Surrogate-model predictions for materials that may not exist (not simulated directly):

When RbCr5Se8 (C2/m) is calculated with ML-r²SCAN, the effective mass of electrons is 1.57 m_e.
We ran ML-r²SCAN on Rb3VO3S (P21/m) and found that its effective mass of electrons is 6.4 m_e.
When Ra$_{2}$YOsO$_{6}$ (Fm$\bar{3}$m) is calculated with ML-r²SCAN, the effective mass of electrons is 0.74 m_e.
We ran ML-r2SCAN+U on Mn4VF10 (P4/mbm) and found that its effective mass of electrons is 0.53 m_e.
When FrKTe2Pt (P1) is calculated with ML-r2SCAN+rVV10, the effective mass of electrons is 0.67 m_e.
We ran ML-r²SCAN on Ca$_{5}$Mg$_{4}$Si$_{3}$O$_{15}$ (P$\bar{1}$) and found that its effective mass of electrons is 0.49 m_e.
We ran ML-r²SCAN on KBeAmF6 (P21) and found that its effective mass of electrons is 40 m_e.
We ran ML-r2SCAN+rVV10 on TlBa$_{2}$InCl$_{6}$ (R3) and found that its effective mass of electrons is 1.43 m_e.
We ran ML-r2SCAN+rVV10 on ordered Ba$_{0.5}$Ca$_{0.5}$S (R$\bar{3}$m) and found that its effective mass of electrons is 0.45 m_e.
When Na5LuMo4O16 (I41/a) is calculated with ML-r²SCAN, the effective mass of electrons is 4.9 m_e.
When SnGe$_{2}$O$_{6}$ (P4$_{2}$/mnm) is calculated with ML-r2SCAN+rVV10, without spin-orbit coupling, over all directions, the effective mass of electrons is 0.253 m_e.
We ran ML-r²SCAN on Rb$_{3}$Sc(NbO$_{4}$)$_{2}$ (P$\bar{3}$m1) and found that its effective mass of electrons is 1.25 m_e.
We ran ML-r2SCAN+rVV10, without spin-orbit coupling on CdPtTe2Cl2 (P-3m1, trigonal) and found that its effective mass of electrons is 0.48 m_e.
We ran ML-r2SCAN+rVV10 on C$_{9}$H$_{16}$BNO (Cc) and found that its effective mass of electrons is 5.2 m_e.
When (CH4)2CrF5·6H2O (P-3c1) is calculated with ML-r2SCAN+U+rVV10, the effective mass of electrons is 41 m_e.
We ran ML-r2SCAN+rVV10, without spin-orbit coupling on Ra2PrAlTe5 (Cmc21) and found that its effective mass of electrons is 0.38 m_e.
We ran ML-r2SCAN+U on BiCrO$_{4}$F (P2$_{1}$/c) and found that its effective mass of electrons is 3.2 m_e.
We ran ML-r2SCAN+rVV10 on Cs$_{2}$Ag$_{2}$SrBr$_{6}$ (C2/m) and found that its effective mass of electrons is 0.41 m_e.
We ran ML-r²SCAN on Lu3Zn2GaO8 (P-1) and found that its effective mass of electrons is 0.39 m_e.
We ran ML-r2SCAN+rVV10 on Fr$_{6}$As$_{7}$H$_{2}$I$_{3}$Br$_{4}$ (Amm2) and found that its effective mass of electrons is 0.54 m_e.
When Na$_{4}$Li$_{3}$Mo$_{3}$O$_{12}$Cl (R3) (carriers: electrons) is calculated with ML-HSE06 with spin-orbit coupling where it matters, over all directions, the effective mass of electrons is 6.1 m_e.
When ordered Zn$_{0.75}$Cd$_{0.25}$Se (I4/m) is calculated with ML-r2SCAN+rVV10, the effective mass of electrons is 0.146 m_e.
When LiClO$_{4}$·2H$_{2}$O (P$\bar{1}$) is calculated with ML-r2SCAN+rVV10, the effective mass of electrons is 0.63 m_e.
We ran ML-r²SCAN on NaLiIrF6 (P-31c) and found that its effective mass of electrons is 28 m_e.